LaCuSeS (P2$_1$/c, No. 14)
functional: ML-HSE06
predicted band gap: 1.6 eV

Mg$_{0.59}$Si$_{0.35}$Ta$_{0.06}$O$_{1.157}$N$_{0.188}$ glass
functional: an ML model of a learned potential
specific mass: 3.3 g/cm³

InGa2Se4 (P-3m1), Se on In's site
functional: ML-r2SCAN with HSE06 band edges
remark: further charges may be stable
E(0/1-) - E$_{VBM}$: 0.6 eV

a-P$_{0.9}$Y$_{0.1}$O$_{2.4}$ on 4H-SiC
functional: ML-r2SCAN with hybrid band edges
remark: a learned potential made the glass; this method failed a lab check
E$_c$(P$_{0.9}$Y$_{0.1}$O$_{2.4}$) - E$_c$(4H-SiC): 4.6 eV

4H SiC(10$\bar{1}$0) with a NbRh$_3$(100) overlayer, lattice match 3
functional: ML-r2SCAN+rVV10
remark: this method failed a lab check
work of separation: 4.0 J m⁻²

LaBe$_2$Si$_5$N$_9$ (P2$_1$2$_1$2$_1$, No. 19), silicon vacancy (Vac$_{Si}$) diffusion, ion charge: 2, path: the easiest
functional: ML-HSE06 on a learned potential's paths
migration energy: 2.6 eV

BaCdSi (P4/nmm, No. 129)
functional: ML-r2SCAN, quasi-harmonic to first order
α$_V$/3 at room temperature (r2SCAN): 17 ×10⁻⁶ K⁻¹

Ca$_8$Co$_{12}$Ni$_{18}$As$_{23}$ (Fddd, No. 70)
functional: ML-r2SCAN+rVV10
G: 59 GPa

HfAsS (Immm, No. 71)
functional: ML-r²SCAN
enthalpy of formation: -1.4 eV per atom

Sr$_3$Be$_3$TeSe$_8$ (P6$_1$, No. 169)
functional: ML-HSE06
predicted band gap: 2.1 eV

SrCO$_3$(101) with a Cs$_2$GeF$_6$(111) overlayer
functional: ML-r2SCAN+rVV10
remark: this method failed a lab check
work of separation: 0.4 J m⁻²

amorphous Ga90In10 oxide
functional: ML-r2SCAN+rVV10
remark: a learned potential made the glass
formation energy per atom (E$_{form}$): -2.0 eV per atom

SrFe$_5$Ga$_2$ (P4/mmm, No. 123)
functional: ML-r²SCAN
G: 40 GPa

CsTm$_2$Cu$_3$S$_5$ (Cmcm, No. 63), neutral cesium vacancy defect (VCs), μ_Cs at the Cs-rich limit
functional: ML-r²SCAN
defect formation energy: 3.0 eV

GdMn$_2$SiC (Cmcm, No. 63), (112) face
functional: ML-RPBE
ΔE_H (RPBE): -0.8 eV

Al$_8$PdAu$_3$ (P$\bar{3}$m1, No. 164), (0001) face
functional: ML-r²SCAN
r²SCAN ΔE$_{ads}$(Cl): -1.6 eV

ordered In$_{0.25}$Ga$_{1.75}$O$_3$ (P$\bar{1}$, No. 2), magnesium substitutional on indium (MgIn)
functional: ML-DD-RSH-CAM
remark: further charges may be stable
E(0/1-) - E$_{VBM}$: 2.1 eV

ScAgOS (P4/nmm, No. 129), (001) face, from the bulk band edges
functional: ML-r²SCAN
ionisation energy: 5.0 eV

Sn(100)/rhombohedral GeTe(11$\bar{2}$0) interface
functional: ML-r2SCAN+rVV10 with HSE06 band edges
remark: this method failed a lab check
n-SBH: 0.6 eV

Ga$_8$Ge$_{54}$Si$_{34}$Se$_4$ glass
functional: an ML model of a learned potential
specific mass: 4.4 g/cm³

Ni$_9$CdInZrN$_3$ (P3m1, No. 156)
functional: ML-r²SCAN
enthalpy of formation: -0.3 eV per atom

Mg$_2$Ru$_2$Ge (P4/mbm, No. 127)
functional: ML-r²SCAN
bulk modulus B$_0$: 126 GPa

amorphous Hf74Al13Zr8La5 oxide
functional: ML-r2SCAN+rVV10
remark: a learned potential made the glass
gravimetric density: 8.4 g/cm³

MgNi$_4$P$_2$ (R$\bar{3}$m, No. 166)
functional: ML-r²SCAN
G: 51 GPa